Output of a DFT surrogate for possibly hypothetical materials (not simulated directly).

[ML-r2SCAN+rVV10] bilayer NbS3 (remark: this method failed a lab check): work of separation = 0.34 J/m²